Surrogate-model predictions

At the ML-r2SCAN+rVV10 level, CsAu(110) covered by Ag<sub>2</sub>BaSnS<sub>4</sub>(001) shows a work of interfacial separation of 0.45 J m⁻².
According to ML-r2SCAN+rVV10, Rb<sub>2</sub>PtC<sub>2</sub>(11-20) covered by NdGaO<sub>3</sub>(110) has a work of interfacial separation of 1.31 J m⁻².